Ba2AtH4I in P21
functional: ML-r2SCAN+rVV10
electron effective mass m*: 0.86 m0

Ni2CrSbO6 in C2/m
functional: ML-r2SCAN+U
electron effective mass m*: 1.73 m0

Al7O2F17 in #15
functional: ML-r2SCAN
electron effective mass m*: 0.60 m0

Bi3InNaRb2Cs3 in #72
functional: ML-r2SCAN+rVV10
electron effective mass m*: 0.146 m0

B7H9BrCl in #14
functional: ML-r2SCAN+rVV10
electron effective mass m*: 2.9 m0

BeMgO2 in #33
functional: ML-r2SCAN
electron effective mass m*: 0.46 m0

Fe3CrAs4Se9S3 in #2
functional: ML-r2SCAN+rVV10
electron effective mass m*: 2.8 m0

CrY2K3S6 in #12
functional: ML-r2SCAN
electron effective mass m*: 3.0 m0

Mg5P2Te2 in #166
functional: ML-r2SCAN+rVV10
electron effective mass m*: 0.36 m0

antimony(III) sulfide in #11
functional: ML-r2SCAN
electron effective mass m*: 0.36 m0

HfSr3O5 in #5
functional: ML-r2SCAN
electron effective mass m*: 0.59 m0

C15H13Br2MnN3 in P63
functional: ML-r2SCAN+rVV10
electron effective mass m*: 9.2 m0

CeNaFrF6 in #149
functional: ML-r2SCAN
electron effective mass m*: 48 m0

Nb2Cu2RaO8 in #166
functional: ML-r2SCAN, without spin-orbit coupling, over all directions
electron effective mass m*: 11.4 m0

RbCsSiTeSeS in #12
functional: ML-r2SCAN+rVV10
electron effective mass m*: 1.11 m0

MoNb4Ba7O20 in #156
functional: ML-r2SCAN+rVV10
electron effective mass m*: 3.6 m0

Na3PO4 in I-43m
functional: ML-r2SCAN
electron effective mass m*: 0.50 m0

NiSb3O6 in #55
functional: ML-r2SCAN+U
electron effective mass m*: 1.37 m0

BiPbTlCl6 in #163
functional: ML-r2SCAN+rVV10
electron effective mass m*: 0.88 m0

K2NaYCl6 in P21/c
functional: ML-r2SCAN+rVV10
electron effective mass m*: 7.0 m0

O16H8Br2N2 in #139
functional: ML-r2SCAN+rVV10
electron effective mass m*: 1.02 m0

GaYZnSe4 in #11
functional: ML-r2SCAN+rVV10
electron effective mass m*: 0.45 m0

OsAlO4 in #109
functional: ML-r2SCAN
electron effective mass m*: 1.96 m0

Bi2CaO4 in #8
functional: ML-r2SCAN
electron effective mass m*: 0.56 m0

Rh6Sn4Mg3Ba6S12 in #2
functional: ML-r2SCAN+rVV10
electron effective mass m*: 1.43 m0

Sn4K2O11 in #2
functional: ML-r2SCAN
electron effective mass m*: 0.66 m0

Cu2GaAlS4 in I-42m
functional: ML-r2SCAN
electron effective mass m*: 0.254 m0

Ag3Fe5Cd2K10Cl18F12 in #44
functional: ML-r2SCAN+rVV10
electron effective mass m*: 13.9 m0

MgTaO2N in Pmc21
functional: ML-r2SCAN
electron effective mass m*: 0.89 m0

HfPd2O6 in #18
functional: ML-r2SCAN
electron effective mass m*: 1.57 m0

Ga2CaI8 in #12
functional: ML-r2SCAN+rVV10
electron effective mass m*: 0.72 m0

lanthanum vanadate in #88
functional: ML-r2SCAN
electron effective mass m*: 3.7 m0